The following values are all machine-learning estimates of the named functional's results, rather than calculations or measurements. Some random noise has been added.

Turning to the nearest-neighbour configuration of the Hf_i defect and Ni substituting for Ge in germanium, the surrogate HSE06 binding energy (neutral pair relative to its separate neutral parts, positive if bound) amounts to 2.58 eV.
The surrogate HSE06 functional places the binding energy for the Br_Si substitutional defect directly beside Mg on the Ge sublattice in SiGe (remark: all defects neutral) at about 3.6 eV.
At the surrogate HSE06 level, the interstitial trapping energy for interstitial Hf bound to a vacancy decorated with four B on adjacent substitutional sites in germanium (remark: all defects neutral) is 5.5 eV.
For a system consisting of the S interstitial adjacent to a substitutional In atom in silicon, the surrogate HSE06 pair binding energy (energy of the isolated neutral defects minus that of the neutral pair) is 0.18 eV.
In the surrogate HSE06 description of a single Ag atom replacing Ge adjacent to substitutional vanadium in Ge (Fd-3m), the pair binding energy (neutral charge states, negative if unbound) is 0.99 eV.
Surrogate HSE06 predicts the binding energy of the added interstitial for the vacancy-centred Ge2V cluster in silicon with an extra Nb atom between lattice sites attached (remark: all defects neutral) to be 3.1 eV.
For a complex of one vacancy and one Ga and three Bi on adjoining lattice sites in germanium, surrogate HSE06 gives the vacancy-dopant cluster binding energy (amount by which the neutral cluster lies below all its isolated neutral parts) as about 5.6 eV.
